Task: estimate the ML-r²SCAN+rVV10 and r²SCAN result for Ag₂ScSbO₅ (#14).
Answer: total infrared intensity 6867 km/mol

Q: What does ML-r²SCAN+rVV10 and r²SCAN give for ThCdSi₂Ag₂S₅O₃ (#2)?
A: The total infrared intensity is 8085 km/mol.

Q: What does ML-r²SCAN+rVV10 and r²SCAN give for RhVS₃ (#14)?
A: The total infrared intensity is 1329 km/mol.

Q: What does ML-r2SCAN give for ZnBe₃O₄ (#121)?
A: The total infrared intensity is 5976 km/mol.

Task: estimate the ML-r²SCAN+rVV10 and r²SCAN result for Ba₂MgP₂ (#36).
Answer: total infrared intensity 2545 km/mol

Q: What does ML-r2SCAN give for BaDy2La2O7 (C2)?
A: The total infrared intensity is 10503 km/mol.

Q: What does ML-r²SCAN+rVV10 and r²SCAN give for C8H10K2O10 (P21/c)?
A: The total infrared intensity is 7595 km/mol.

Task: estimate the ML-r²SCAN+U and HSE06 result for Y₂GeMnO₆ (#148).
Answer: total infrared intensity 7912 km/mol

Task: estimate the ML-r²SCAN+U and HSE06 result for Ba2BiAlO6 (Fm-3m).
Answer: total infrared intensity 9269 km/mol

Task: estimate the ML-r²SCAN+rVV10 and r²SCAN result for Ba₂TeS₅ (#3).
Answer: total infrared intensity 1588 km/mol

Task: estimate the ML-r2SCAN result for Sr₂NiTeO₆ (#14).
Answer: total infrared intensity 6488 km/mol

Q: What does ML-r2SCAN give for Ca₂YTaBiN₅ (#115)?
A: The total infrared intensity is 13937 km/mol.

Q: What does ML-r2SCAN give for Cu₂ZnTiS₄ (#121)?
A: The total infrared intensity is 2791 km/mol.

Q: What does ML-r²SCAN+rVV10 and PBEsol+U give for BiMnTe₂I (#12)?
A: The total infrared intensity is 1199 km/mol.

Task: estimate the ML-r²SCAN+U and HSE06 result for ZnMnO(AsO4) (C2/c).
Answer: total infrared intensity 5840 km/mol

Task: estimate the ML-r²SCAN+U and HSE06 result for Zn₂NiTa₂O₈ (#15).
Answer: total infrared intensity 11642 km/mol

Task: estimate the ML-r²SCAN+U and HSE06 result for KPaO₃ (#63).
Answer: total infrared intensity 4627 km/mol

Q: What does ML-r2SCAN give for Rb₂Mg(SeO₃)₂ (#166)?
A: The total infrared intensity is 4660 km/mol.

Task: estimate the ML-r²SCAN+U and HSE06 result for V₄Mo₂O₁₃ (#1).
Answer: total infrared intensity 23779 km/mol

Q: What does ML-r²SCAN+U give for ScCoO₃ perovskite?
A: The total infrared intensity is 4052 km/mol.

Q: What does ML-r²SCAN+rVV10 and r²SCAN give for MnZrSe3 (P-31c)?
A: The total infrared intensity is 2769 km/mol.

Q: What does ML-r2SCAN give for Sr₂LuAlS₅ (#36)?
A: The total infrared intensity is 3526 km/mol.

Q: What does ML-r2SCAN give for La2Tl2O2TeSe (P4mm)?
A: The total infrared intensity is 6362 km/mol.

Task: estimate the ML-r2SCAN result for Mg2B10Cl3O14F3 (P-1).
Answer: total infrared intensity 25042 km/mol